Formula	Method	Density [g/cm³]
a-As–Sb–Te–Se (14 at.% As, 19 at.% Sb, 45 at.% Te and 22 at.% Se)	an ML model of a learned potential	5.5
amorphous Ta41Sc38Si21 oxide	an ML model of a learned potential	5.2
amorphous Ge29Te45Se26	an ML model of a learned potential	4.8
a-As–Sb–Te (17 at.% As, 17 at.% Sb and 66 at.% Te)	an ML model of a learned potential	5.8